Estimates from a network trained on simulations for possibly hypothetical materials.

We ran ML-r2SCAN+rVV10 with HSE06 band edges on Cr(110) on Mg2SiO4(100) (olivine structure) and found that its Schottky barrier to the conduction band is 2.7 eV.
When amorphous B72In15Sb13 oxide is calculated with ML-r2SCAN (remark: a learned potential made the glass), the static dielectric constant is 6.5.
We ran ML-r2SCAN+rVV10 on R-3c Ti2O3(11-20) on P-4m2 HgCdTe2(001) [zincblende (100)] (remark: this method failed a lab check) and found that its work of separation per unit area is 0.6 J/m2.
When Ge40Sb12B10S38 glass (at.%) is calculated with ML-r2SCAN+rVV10 (remark: a learned potential made the glass), the ρ is 3.9 g/cm^3.
When N on In's site in In7ScN8 [F-43m] is calculated with ML-HSE06 (remark: further charges may be stable), the (1+/0) CTL above the VBM is 1.0 eV.
We ran ML-r2SCAN on OsUB4 [C2/m, monoclinic] and found that its formation enthalpy is -0.5 eV atom⁻¹.
When monolayer GeS in contact with Cu(110) is calculated with ML-r2SCAN+rVV10, the unrelaxed work of adhesion is 1.7 J/m2.
We ran ML-r2SCAN with HSE06 band edges on Hf2Ni on GaSb(110) (remark: this method failed a lab check) and found that its Schottky barrier to the conduction band is 0.3 eV.
When O-doped Ti at 600 K is calculated with ML-r2SCAN, the free energy of solute segregation to grain boundaries is -0.1 eV.
We ran ML-r2SCAN on the (010) surface of YZr4P5 [Immm] and found that its work function φ is 3.5 eV.
When cubic TaC(100) on top of orthorhombic MoO3(100) is calculated with ML-r2SCAN+rVV10 (remark: this method failed a lab check), the work of separation per unit area is 1.3 J/m2.
When NbSn2/Ge(001) is calculated with ML-r2SCAN with HSE06 band edges (remark: this method failed a lab check), the Schottky barrier to the conduction band is 0.6 eV.